# Learned estimates of DFT results (not simulated directly)

According to ML-r2SCAN, MgGeSe2 (01-18) (space group R-3m) (from the bulk band edges) has an ionization potential (IP) of 4.45 eV.
According to ML-HSE06, Na4In2SeS6 (10-10) (space group P321) (from the bulk band edges) has an ionization potential (IP) of 5.22 eV.
At the ML-r2SCAN+rVV10 level, Cs2SiBr6 (110) (space group P4_122) (from the bulk band edges) shows an ionization potential (IP) of 6.12 eV.
At the ML-HSE06 level, Hg2Sn2SbP3 (001) (space group C2) (from the bulk band edges) shows an ionization potential (IP) of 4.62 eV.
At the ML-HSE06 level, La2ScGaS6 (010) (space group P2_1/c) (from the bulk band edges) shows an ionization potential (IP) of 6.61 eV.
At the ML-HSE06 level, double perovskite Ba2CaMoO6 (111) (from the bulk band edges) shows an ionization potential (IP) of 3.94 eV.
According to ML-HSE06, SrMn3(PO4)3 (110) (space group Imma) (from the bulk band edges) has an ionization potential (IP) of 6.44 eV.
At the ML-r2SCAN level, the (010) surface of Cd2CO4 (space group Fddd) (from the bulk band edges) shows an ionization potential (IP) of 7.03 eV.
At the ML-r2SCAN level, ZnGaAlTiN4 (010) (space group Pc) (from the bulk band edges) shows an ionization potential (IP) of 5.59 eV.
According to ML-r2SCAN+rVV10, the (110) surface of MgZn3S4 (space group P-43m) (from the bulk band edges) has an ionization potential (IP) of 6.47 eV.
According to ML-r2SCAN, Y4Al4O11 (211) (space group P2_1/m) (from the bulk band edges) has an ionization potential (IP) of 3.65 eV.
At the ML-HSE06 level, Ba2BiGaO5 (010) (space group Pbcm) (from the bulk band edges) shows an ionization potential (IP) of 4.54 eV.